Estimates, from a fitted model

For each compound: ML-estimated Debye temperature θ_D [kelvins]; ML-estimated highest phonon frequency [meV]
Tl2SiSe3 127 57.6
TiB2Os3 444 74.8
Re4(In2S)3 219 42.1
PtK3H5 242 200
Au0.5Pd0.5Te2 185 22.1
BiNiMg 261 29.1
Nb3Cu9Pr2P7 359 47.4
Mo0.81Re0.19 422 30.4
DySiRu2O 347 71.0
GdSe4Mo 206 38.4
Ti2Ni2Cd 341 38.9
Ta0.8Nb0.2Fe1.23Te3 (P2_1/m, #11) 184 33.0
Nb2Fe0.57Co0.43 (I4/mcm, #140) 359 38.2
AlSr2RbGe2 220 38.2
NiRuCrSn 287 28.8
BiPd2La 167 18.8
Be2CeLi4N4 655 121
EuPt13 231 26.1
BaCu3Ir4O12 374 83.0
In3Cd2Al12SrSb17 241 42.0
AlTa3N6 475 113
Ni2PrSb2 267 29.0
Ni12Er2S7 356 47.5
Nb0.9947Ir0.0053 270 26.1